Estimates, from a fitted model

For each compound: ML-estimated linear thermal expansion coefficient [10⁻⁶ K⁻¹]; ML-estimated highest zone-center phonon frequency [cm⁻¹]; ML-estimated Vickers hardness [GPa]
La7Ni3Sb2 14, 177, 2.96
AsHMg2O5 9, 2256, 5.9
Na0.8K0.2GaSi2O6 7.7, 1091, 11.9
Fe2Ge2H2O7 9, 1751, 6.1
VHO2 [Pmn21, #31] 14, 1802, 10.2
Hf2STb 9, 294, 4.80
Gd3Sc0.4In0.6O6 9, 644, 8.2
Ir0.24Pd0.76 10, 213, 0.99
In3CrO6 9, 677, 9.9
CaAl4Hg2W2O15 5.0, 1018, 6.6
K2CeTeCl9 29, 304, 0.80
CuRh2Se0.12S3.88 9, 388, 4.31
SrCe0.94Sc0.06O2.975 [Pnma, #62] 9, 620, 6.7
SrGa 21, 166, 1.63
Ba2Mg2Sb2O [I4/mmm, #139] 16, 347, 3.19
Ti2CBr 13, 635, 5.8